These calculated values have been blurred a little, so none is exact.

Approximate r2SCAN (VASP, on a learned potential's structure, cutoff ev: 450, mesh ang: 32, semicore: True) puts the GB segregation energy E_seg per defect for the Ru(10-11) GB with C_i at site 1 and C_i at site 2 at about -0.88 eV.
The predicted pair binding energy for (N_O-Zn_Ga)^••• formed from N_O^•••• + Zn_Ga′ (energy cost of separating the pair) for a defect pair of a N dopant on an O site and a Zn dopant on a Ga site in β-Ga2O3 (C2/m), using approximate HSE06, is 1.40 eV.
Entry for arsenic in place of germanium at site 7, coordinated to 8 Ti and 1 Si, inside the amorphous Ti0.62(Si,Ge)0.38 layer contacting the Si0.5Ge0.5 substrate (sample 1): approximate HSE06 with spin–orbit coupling electron barrier height shift = 0.02 eV.
The value we adopt for the approximate HSE06 (+1/0) thermodynamic transition level above the valence band edge of a defect pair of substitutional Te and O in an interstitial position in diamond cubic Si (Fd-3m) is about 1.38 eV.
Checked the approximate r2SCAN lowest energy found at a separation of 4.56 Å relative to the nearest-neighbor pair (charge state -2) for a defect pair of a F dopant on an O site and a La monovacancy in rhombohedral perovskite LaAlO3 and got 0.02 eV.
For 1L MoSSe (Se side down)/IrO2(110), the approximate r2SCAN+rVV10 rigid work of separation is 0.44 J/m².
Estimated unrelaxed work of adhesion for a FeLu electrode on amorphous SiO2 (remark: a learned potential made the glass) (approximate r2SCAN): 2.6 J/m².
Turning to the interface of Al0.5Ga0.5As grown on (001) GaAs, the approximate HSE06 Ec(Al0.5Ga0.5As) - Ec(GaAs) amounts to 0.3 eV.
The lowest energy found at a separation of 3.92 Å relative to the nearest-neighbor pair (charge state 0) for a defect pair of a F dopant on an O site and an Y dopant on a Hf site in m-HfO2, according to approximate r2SCAN, is about 0.4 eV.
For a defect pair of an Y dopant on an Al site and a N self-interstitial in wurtzite AlN (P6_3mc), the (+2/+1) thermodynamic transition level above the valence band edge expected from approximate HSE06 is 0.8 eV.
Approximate r2SCAN+rVV10 with HSE06 band edges predicts the Ec(PbBi2Te4) - Ec(HfS2) for a PbBi2Te4/HfS2 van der Waals heterostructure to be about -0.04 eV.
The approximate r2SCAN number for the most negative segregation energy of Ru in Ni at 750 K is -0.3 eV.
